Estimates, from a fitted model

# ML-estimated electron work function [electron-volts]; ML-estimated atomic volume Ω [Å³]
Er0.05Y2.95AgGeSe7, 4.83 23.7
La$_{0.7}$Ca$_{0.3}$B$_{6}$, 2.63 10.13
Ge6 La1, 4.14 20.8
Ge2 V1, 4.64 14.89
Zn$_{0.98}$W$_{1.02}$N$_{2}$, 4.08 10.14
Cu$_{1.08}$Li$_{0.72}$S, 4.73 15.19
Ni1 O2 Pd1, 5.28 10.54
CeB6.16As0.04 (Pm-3m), 2.69 10.15
Eu1 Rh1, 2.93 21.8
Ge3 Ir7, 5.05 14.29
AlB0.7As0.3Mo, 4.18 13.04
Al1 Ti7, 4.16 17.17
Ge3 Ta5, 4.41 16.50
As2Te2S (R-3m), 5.08 25.8
Mo1 Se4 Tl1 (C2/m), 4.98 27.0
Ni2 Ti1, 4.64 12.41